Estimates from a network trained on simulations for real and hypothetical materials:

Calculations on tetragonal DyCuZnGa2 [I4mm] with ML-r2SCAN yield a phonon-limited resistivity at 300 K of 12.6 μΩ cm.